Estimates, from a fitted model

Columns: ML-estimated Debye characteristic temperature [K]; ML-estimated average volume per atom [Å³]; ML-estimated melting temperature [K]
SmSn2Pd2 = 217, 21, 1600
Si3Ti2Ni0.43Ir3.57 = 369, 14.0, 2000
B4 Co1 Er1 = 671, 9.5, 2200
Ni0.1Au0.9 = 172, 16.3, 1200
Mo0.9W0.1 = 443, 15.5, 2800
Cu(NiS)2 = 316, 14.0, 1200
Ni2 O4 Ti1 = 581, 10.3, 2000
Cl4 Co1 K1 = 179, 26, 600
Zr2Ni0.94Fe0.06 = 226, 18.4, 1400
Cu2 S4 Si1 (Pnma) = 314, 18.4, 1000
As1 Ca3 = 284, 31, 1400
Ba1 Bi2 Rh2 = 154, 25, 1300
Tb0.5Pr0.5 = 154, 33, 1300
Al1 Bi1 Pd3 = 202, 17.0, 1200
Pd1 Sb1 Ti1 = 255, 18.4, 1500
Ba0.59Sr0.41MnO3 = 427, 12.5, 1800
Ba1 Bi2 = 142, 37, 1100
Hf0.07Ta0.93 = 256, 18.4, 3000
ZrTaMnN3 = 506, 10.9, 2200
As2 Ca1 Co1 O7 Sb1 = 319, 14.4, 1100
Cu0.03Nb0.95Ta0.05S2 = 297, 19.3, 1600
Cu2 O1 Zr4 = 281, 16.6, 1700
Eu1 Ir2 Sn3 = 219, 22, 1600
Mn2.15Ir5B1.98P0.02 = 294, 12.3, 1800